These calculated values have been blurred a little, so none is exact.

This section concerns vanadium migration by the vacancy mechanism in W (Im-3m, bcc, on W's site, paired with a vacancy of W), whose activation energy for diffusion in approximate r2SCAN is 5.25 eV.
Approximate PBE0 puts the binding energy Eb for (Hf(La)-V(La))^{2-} from Hf(La)^{+} + V(La)^{3-} (energy cost of separating the pair) for the (V(La)–Hf(La)) defect complex in hexagonal lanthanum sesquioxide (P-3m1) at about 0.8 eV.
Question: For the (Mg(Ti)–F(O)) defect complex in rutile titanium(IV) oxide (P42/mnm) (remark: sensitive to the host's soft mode), what is the metastable (−/0) defect level below the bottom of the conduction band in approximate HSE06? Answer: 3.12 eV.
Note that the approximate r2SCAN strongest segregation energy for In in Rh at 500 K is about -0.66 eV.
For sulfur occupying the germanium site at the interface of GaAs grown on (110)-oriented germanium (1.46×10¹⁴ per cm²) (remark: another sort of site lies lower), the E(Ge site, 2nd atomic layer of Ge) − E(main interface site) expected from approximate r2SCAN is about 0.4 eV.
If you need the energy barrier for three-dimensional migration for Be migration by the interstitial mechanism in Ge (Fd-3m, diamond-cubic, charge +2), approximate HSE06 gives about 0.4 eV.
The n-type Schottky barrier height for P63/mmc Re(0001) on P4/nmm Ba2OTe(001) (remark: this method failed a lab check: a barrier's change between two metals on one substrate), according to approximate r2SCAN+rVV10 with HSE06 band edges, is -0.50 eV.
For diffusion of the F(O)-V(O) complex in zirconium(IV) silicate (ZrSiO4) (I41/amd, zircon-type, triply positive) (remark: The r2SCAN search in 324 sites also met a path whose top is at only about 2.3 eV), approximate r2SCAN gives the highest transition-state energy among solute hops as 3.0 eV.
For a cubic C(111)/hexagonal BaAgP(0001) junction, we find the approximate r2SCAN+rVV10 work of separation to be about 1.83 J/m².
